| compound | space group | functional | energy of formation [eV/atom] |
|---|---|---|---|
| K₄Ti₃S₁₄ | C2/c | ML-r2SCAN | -1.14 |
| Ni₆RhIr | P6̄m2 | ML-r2SCAN | 0.04 |
| MgIn₂SiP₄ | Pc | ML-r²SCAN+rVV10 | -0.42 |
| Ag₂Sb₃Te | P1 | ML-r²SCAN+rVV10 | 0.05 |